# Approximate values from a learned model

We ran ML-r²SCAN on the (1 0 -2) facet of Y₃ScNb₄Se₁₆ in C2/c (from the bulk band edges) and found that its ionization potential (IP) is 5.77 eV.
When the (1 0 0) facet of Li₃LaY₂Se₆ in C2/m (from the bulk band edges) is calculated with ML-r²SCAN, the ionization potential (IP) is 5.34 eV.